Estimates, from a fitted model

Table. ML-estimated Debye temperature θ_D [K].
Pt₀.₅₆Te₂Rh₀.₄₄: 206
Sb7 Si3: 226
Fe3 Ga5 Gd2: 309
Ce1 Fe2 Pd2: 223
Ca2.2Y0.8Ir4Sn13: 236
C4 Fe1 Ho2: 419
PrPt₁.₁₉Zn₀.₈₁: 186
Nb₀.₉₅Re₀.₀₅: 279